* cubic TiRu(100) deposited on rhombohedral Sb2TeSe2(0001): ML-r²SCAN+rVV10 with HSE06 band edges (remark: this method failed a lab check) n-SBH -0.1 eV